Calculated results with some random noise added

With approximate r2SCAN meta-GGA, we obtain for Zr$_{i}$ migration in tungsten diselenide (#194) (bulk 2H, charge state +2, unpaired electrons: 2) (remark: r2SCAN's barrier changed by -0.15 eV from the smaller supercell to the larger, so it may not be converged in the cell's size) a migration barrier (within the (0 0 1) plane) of 0.74 eV.
With approximate r2SCAN meta-GGA, we obtain for Au$_{i}$ migration in carbon (#227) (diamond-cubic, charge state -1) a migration barrier (in all three dimensions) of 7.16 eV.
Calculations on the nitrogen-oxygen pair (N$_{i}$–O$_{N}$) in aluminum nitride with approximate HSE06 hybrid DFT (remark: O_N–N_i(-2) has rearranged away from the named sites) yield a transition level below conduction band (0/-2) of 2.23 eV.
With approximate HSE06 hybrid DFT, we obtain for Sc on Hf's site next to Sr on Hf's site in HfO2 (Pca21) (remark: the host may rearrange around Sc_Hf–Sr_Hf(+2); the host may rearrange around Sc_Hf–Sr_Hf(+1)) a transition level above valence band (+2/+1) of 0.65 eV.
Calculations on migration of the Zr$_{Ta}$–Va$_{Ta}$ pair in tantalum carbide (#225) (rock-salt) with approximate r2SCAN meta-GGA yield a migration barrier (in all three dimensions) of 5.1 eV.
Calculations on Hf migration by the interstitial mechanism in GeO2 (P42/mnm) (rutile, charge +4) with approximate HSE06 hybrid DFT (remark: In r2SCAN a form with the displaced host atom further from the guest, or the host further rearranged, lies up to 0.7 eV below the lowest compact form) yield a migration barrier (along [0 0 1]) of 1.58 eV.
With approximate HSE06 hybrid DFT, we obtain for the silicon-fluorine pair (Si$_{Sc}$–F$_{O}$) in cubic scandium oxide (#206) a transition level above valence band (+2/0) of 4.95 eV.
With approximate r2SCAN meta-GGA, we obtain for Al migration by the interstitial mechanism in SrTiO3 (I4/mcm) (tetragonal, charge +3) a migration barrier (in all three dimensions) of 0.56 eV.
Calculations on Mo$_{i}$ migration in tin monoxide (#129) (tetragonal, charge state +2, unpaired electrons: 2) with approximate HSE06 hybrid DFT (remark: The search reached its limit of time before it had tried every likely hop, so a lower path is likelier than usual) yield a migration barrier (within the (0 0 1) plane) of 1.25 eV.
With approximate HSE06 hybrid DFT, we obtain for the vacancy-silver pair (Va$_{O}$–Ag$_{Zn}$) in zinc oxide a binding energy (positive if they attract) (Ag_Zn(-1) + v_O(+2) → Ag_Zn–v_O(+1)) of 1.52 eV.
With approximate HSE06 hybrid DFT, we obtain for the selenium-copper pair (Se$_{As}$–Cu$_{Ga}$) in gallium arsenide a binding energy (positive if they attract) (Fermi level at the valence band's top) of 0.57 eV.
Calculations on the vacancy-nitrogen pair (Va$_{Zn}$–N$_{O}$) in IGZO (#10) (long-range-ordered alloy) with approximate HSE06 hybrid DFT (remark: N_O–v_Zn(+2) can rearrange into a lower defect; the host may rearrange around N_O–v_Zn(+2); the host may rearrange around N_O–v_Zn(+1); N_O–v_Zn can rearrange into a lower defect) yield a transition level above valence band (+2/+1) of 1.78 eV.